Estimates, from a fitted model

Table. ML-estimated Debye temperature Θ_D [K].
Nb0.33Mo0.67B2, 757
LaAl0.79Ni4.21, 365
CaCuSb2 (P4/nmm, #129), 232
BaCu3Pt4O12, 347
B0.75Te0.25, 465
TiCo0.8Ru0.2Sb, 378
BiNi2Si2, 286
EuMgCu4, 264
Li6Ge6Co, 361
Zr1.92Ni2Sn1.08, 359
Na2Co2H8Ru, 398
SiNiAg2TeS3, 204
Ta2O, 373
CeZrCu, 181
Li2Y4Er2Si5, 378
Cu11Pd6Bi9, 183